Surrogate-model predictions

1. α-quartz SiO2, As on the O site paired with Sn in place of one Si atom: ML-HSE06 pair binding energy at total charge -1 1.04 eV
2. alpha-Al2O3 (R-3c), single Ta atom replacing Al and Zn on the Al sublattice side by side: ML-predicted HSE06 (remark: shallow levels aren't counted) energy of the 0/-1 transition above the valence band top 6.39 eV